{"compound": "a-In₀.₇Ge₀.₂₄W₀.₀₆Ox", "method": "ML-r2SCAN+rVV10", "remark": "a learned potential made the glass", "Young's modulus [GPa]": 95}